Properties predicted by machine learning for possibly hypothetical materials (not simulated directly):

ML-DFT-r2SCAN gives Ta3HfRu (space group C2/m) an ε″ (interband, 1 eV) of 42.
ML-DFT-r2SCAN predicts that ScNb4Ni (space group P4/mmm) has an ε″ (interband, 1 eV) of 56.
ML-DFT-r2SCAN gives Y6PS5 (space group C2/m) an ε″ (interband, 1 eV) of 5.3.
ML-DFT-r2SCAN gives TiMgAg2Sn2 (space group Pmmm) an ε″ (interband, 1 eV) of 27.